Surrogate-model predictions

ML-r2SCAN+rVV10 gives α-Al(111) on an orthorhombic P₂O₅(100) substrate (remark: this method failed a lab check: work of separation) a work of separation of 0.3 J/m2.